Learned estimates of DFT results for possibly hypothetical materials

Ba(110) in contact with N-terminated TaN(0001) (tungsten carbide type)
functional: ML-r2SCAN+rVV10
remark: this method failed a lab check
work of separation: 3.14 J m⁻²

In(101) in contact with scheelite-type BaWO4(101)
functional: ML-r2SCAN+rVV10
remark: this method failed a lab check
work of separation: 0.40 J m⁻²

Ru(0001) on KMgF3(110) (cubic perovskite structure)
functional: ML-r2SCAN+rVV10
remark: this method failed a lab check
work of separation: 0.65 J m⁻²

Ta(110) in contact with molybdite-type MoO3(100)
functional: ML-r2SCAN+rVV10
remark: this method failed a lab check
work of separation: 3.91 J m⁻²

AgMg(110) on KBr(001) (rock salt structure)
functional: ML-r2SCAN+rVV10
remark: this method failed a lab check
work of separation: 0.30 J m⁻²

Be(0001) in contact with lithium niobate-type LiTaO3(10−10)
functional: ML-r2SCAN+rVV10
remark: this method failed a lab check
work of separation: 0.99 J m⁻²

Os(0001) in contact with rock salt-type LiF(110)
functional: ML-r2SCAN+rVV10
remark: this method failed a lab check
work of separation: 0.61 J m⁻²

Pd(001) in contact with Si-terminated W5Si3-type W5Si3(110)
functional: ML-r2SCAN+rVV10
remark: this method failed a lab check
work of separation: 4.22 J m⁻²